Surrogate-model predictions (not simulated directly)

compound; symmetry; theory; remark; result
RbTl3Br2ClF3; P21; ML-r2SCAN+rVV10; -; formation energy -1.72 eV per atom
Ca3Nd12O28P(30-1) surface; C2/m; ML-r2SCAN; 4f levels left out; IP 5.17 eV